Predictions of a model fitted to DFT for known or invented materials (not first-principles results)

tetragonal Sr3Ti2O7(001)/trigonal SiO2(10-10) stack by ML-r2SCAN+rVV10 (remark: this method failed a lab check) → work of separation 2.57 J/m²
amorphous Si27.5Y10.9Sc2O29.8N29.8 by ML-r²SCAN (remark: a learned potential made the glass) → ε(0) 11.3
rhombohedral S2 Sc1 Tl1 in R-3m by ML-r2SCAN and r2SCAN+rVV10 → high-frequency dielectric constant 7.94
triclinic O9 P2 Ru2 in P-1 by ML-r²SCAN → low-frequency dielectric constant 11.5
orthorhombic O5 P1 Sb1 in P212121, vacancy on the P sublattice by ML-HSE06 (remark: further charges may be stable) → transition level ε(+1/0) measured from the VBM 2.29 eV
Fe2Co3O8 in P-1, (001) surface, from the bulk band edges by ML-HSE06 → E_vac − E_VBM 7.00 eV
triclinic Cu3 Fe2 Sb8 Ti20 in P-1 by ML-r²SCAN → predicted VBM–CBM gap 0.00 eV
S dissolved in Ir at 450 K by ML-r²SCAN → grain-boundary segregation free energy ΔG_seg -1.92 eV
monoclinic Ag1 In1 O8 W2 in P2/c, H in an interstitial position by ML-HSE06 (remark: further charges may be stable) → transition level ε(+1/0) measured from the VBM 2.75 eV
c-BN(100)/monoclinic CuAl(001) stack by ML-r2SCAN+rVV10 (remark: this method failed a lab check) → work of separation 2.97 J/m²
Y2MnCrO6 in P21/c by ML-r2SCAN+U → hole eff. mass 2.84 mₑ
tetragonal In2 Mn1 Mo1 S4(102) slab in I-42m by ML-r²SCAN → surface formation energy 0.25 J/m²
Ti-terminated Ti3AlC2(0001)/Ir(001) interface by ML-r2SCAN+rVV10 (remark: this method failed a lab check) → work of separation 6.53 J/m²
amorphous Si57Sr27Mg16 oxide by ML-r²SCAN (remark: a learned potential made the glass) → predicted bandgap energy with band tails included 4.35 eV
Ge in hcp Co at 800 K by ML-r²SCAN → grain-boundary segregation free energy ΔG_seg -0.28 eV
BaSm2PtO5 in P4/mbm, F on O's site by ML-r2SCAN with HSE06 band edges (remark: further charges may be stable; 4f levels left out) → transition level ε(0/−1) measured from the VBM 3.09 eV